Machine-learning estimates, not calculations

With ML-predicted r2SCAN+rVV10, we obtain for the orthorhombic Ag2BaSnSe4(010)/tetragonal Pr2O2Te(101) interface a work of separation of 0.58 J/m².
With ML-predicted r2SCAN+rVV10, we obtain for the hexagonal YGa2(0001)/fcc Co(111) interface a work of separation of 3.18 J/m².
Calculations on the tetragonal CuInSe2(103)/cubic CsAu(110) interface with ML-predicted r2SCAN+rVV10 yield a work of separation of 0.61 J/m².
Calculations on Pm-3m Ca3PN(110) on Fm-3m PbTe(110) with ML-predicted r2SCAN+rVV10 yield a work of separation of 0.93 J/m².
With ML-predicted r2SCAN+rVV10, we obtain for the tetragonal PdHg(101)/hexagonal TaS2(0001) interface a work of separation of 0.92 J/m².
With ML-predicted r2SCAN+rVV10, we obtain for I4/mmm Sm2O2Te(103) on F-43m LiAlSi(110) a work of separation of 1.05 J/m².
Calculations on a film of Cd(0001) on rutile-structured MgF2(101) with ML-predicted r2SCAN+rVV10 (remark: this method failed a lab check: a work of adhesion's change between two substrates) yield a work of separation of 0.3 J/m².
With ML-predicted r2SCAN+rVV10, we obtain for a film of CuPd(110) on rock salt-structured ZrN(110) (remark: this method has passed no lab check, and failed one on pairs that react) a work of separation of 3.36 J/m².